Formula & Space group & System & Functional & Remark & Result \\
\hline
monolayer WSe2 on Au(111) & - & - & ML-r²SCAN+rVV10 & - & unrelaxed work of separation 0.62 J/m² \\
LaOs$_2$/SiGe(001) Schottky contact & - & - & ML-DFT-r2SCAN & - & interface energy -0.87 J/m² \\
La$_2$SiO$_5$($\bar{1}$01) (X1 oxyorthosilicate structure)–Au(001) interface & - & - & ML-r²SCAN+rVV10 with HSE06 band edges & - & electron barrier 3.55 eV \\
PbTiMoO$_6$ & P$\bar{3}$1c & - & ML-DFT-r2SCAN & - & formation energy -2.31 eV/atom \\
Zr$_2$TaPd & Fm$\bar{3}$m & (1 1 0) face & ML-RPBE & - & adsorption energy of N by RPBE -2.68 eV \\
P63/mmc WSe2(0001) on Fddd TiSi2(010) & - & - & ML-r²SCAN+rVV10 & this method failed a lab check & work of separation 0.49 J/m² \\
RhYAg$_4$Ge$_4$ & P4/mmm & - & ML-DFT-r2SCAN & - & bulk modulus 102 GPa \\
K$_3$Fe(CO)$_3$ & P6$_3$/m & - & ML-DFT-r2SCAN & - & hole mass 9.7 m_e \\
Cu$_3$HgS$_8$ & C2/m & - & ML-r²SCAN+rVV10 & - & formation energy -0.13 eV/atom \\
Zr2(PO4)3 & Pbcn & (121) surface & ML-RPBE & - & adsorption energy of N by RPBE 1.87 eV \\
Ti5Co6Zn & Immm & (112) surface & ML-DFT-r2SCAN & - & surface energy 2.50 J/m2 \\
CoGa$_2$Mg & Cmcm & - & ML-r²SCAN, from the Fermi surface & - & mean plasma frequency 4.10 eV \\